# ML estimates for materials that may not exist (not calculations)

C14H15NO4Te [P-1]; ML-r2SCAN+rVV10; formation energy from the elements: -0.22 eV per atom
PtCd2O4 [#8]; ML-BEEF-vdW; formation energy from the elements: -0.90 eV per atom
Ga4Ag3 [#140]; ML-DFT-r2SCAN; formation energy from the elements: 0.08 eV per atom
Ge2TeSe [Pmc21]; ML-DFT-r2SCAN; formation energy from the elements: -0.07 eV per atom